Surrogate-model predictions

{"compound": "Pm-3m K3OI(100) on Immm K2PtS2(011)", "method": "ML-estimated r²SCAN+rVV10", "W_sep [J/m2]": 0.44}